Rough figures, taken from calculations and perturbed at random.

With exchange and correlation described by approximate HSE06+SOC, the electron barrier from the first layer into the second for the Al₀.₀₆₂₅Ga₀.₉₃₇₅As/AlAs₀.₈₇₅P₀.₁₂₅ heterojunction, strained to GaAs (110) is -0.2 eV.
For a system consisting of a silicon-on-carbon antisite adjacent to interstitial oxygen in 4H-carborundum, the approximate HSE06 binding energy (positive if they attract) (between neutral defects) is 0.7 eV.
Approximate HSE06 predicts the binding energy (positive if they attract) (Mg_Si(-2) + v_O(0) → Mg_Si–v_O(-2)) for magnesium on the silicon site adjacent to a vacancy on the oxygen sublattice in low quartz (silicon dioxide) to be 0.7 eV.
For CaO₂(001) covered by AgInTe₂(001), we find the approximate r2SCAN+rVV10 with HSE06 band edges valence offset (film less substrate) to be about 2.0 eV.
For boron on the silicon site adjacent to oxygen on the carbon site in 4H-carborundum (P6₃mc) (remark: B_Si–O_C(-1) may not be converged; at or just beyond a band edge in HSE06), the approximate HSE06 transition level below conduction band (0/-1) is -0.34 eV.
At the approximate r2SCAN+rVV10 with HSE06 band edges level, the hole barrier for P6/mmm ZrB2(0001) on P21 Te2O5(001) (remark: this method failed a lab check: a barrier's change between two metals on one substrate) is 1.75 eV.
For C in a void on the film side of the a-Ti₀.₅₀Si₀.₅₀/Si interface (sample 17, site 3, coordinated by 3 Ti and 3 Si), we find the approximate r2SCAN (VASP, relaxed) shift of the electron barrier to be about 0.02 eV.
The approximate HSE06 result for the energy relative to the main interface site (in place of Ge, in the second atomic layer of Si0.5Ge0.5) of As in place of Ge or Si at the interface of Si0.5Ge0.5 on Ge(001) (1.55×10¹⁴ per cm²) (remark: the alloy is an ordered stand-in) is about 0.0 eV.
If approximate HSE06 is used for La migration by the interstitial mechanism in InGaAs2 (P-4m2, ordered zinc-blende, charge +3), the resulting migration barrier (within the (0 0 1) plane) is about 0.99 eV.
Density functional theory with approximate HSE06 puts the metastable transition level above valence band (-1/-2) for lanthanum on the hafnium site adjacent to scandium on the hafnium site in m-hafnium dioxide at 0.76 eV.
Within the approximate HSE06 approximation, the migration barrier (in all three dimensions) for diffusion of arsenic-site nitrogen via arsenic vacancies in AlAs (aluminium arsenide) (q=-1) takes the value 2.3 eV.
What does approximate r²SCAN give for the lowest energy found relative to the nearest pair (charge -1, 4.68 Å apart) of Ga on Zn's site next to a vacancy of Zn in InGaZnO4 (P2/m, an ordered alloy)? 0.47 eV.
For gold at a substitutional site adjacent to selenium at a substitutional site in Si (elemental silicon), approximate HSE06 gives the transition level above valence band (+1/0) as about -0.1 eV.
The value we adopt for the approximate r2SCAN+rVV10 work of separation of Pd(001) in contact with NaTaO₃(001) (remark: this method failed a lab check: a work of adhesion's change between two substrates) is about 1.30 J/m².
Here the metastable transition level above valence band (-1/-2) for nitrogen on the oxygen site adjacent to a vacancy on the oxygen sublattice in HfO₂ (hafnium dioxide) (Pca2₁) (remark: a level of N_O–v_O may be missing) is given by approximate r²SCAN as about 4.4 eV.
Method: approximate HSE06; property: migration barrier (in all three dimensions); structure: diffusion of interstitial calcium in corundum aluminium oxide (q=+2); value: about 3.46 eV.
Approximate HSE06 top of the highest hop in which the guest moves for Fe migration by the vacancy mechanism in Al2O3 (R-3c, corundum, on Al's site, paired with a vacancy of Al, charge -3, unpaired electrons: 5) (remark: 1 of the search's elastic bands or relaxations gave no result, which could hide a lower path): about 1.85 eV.
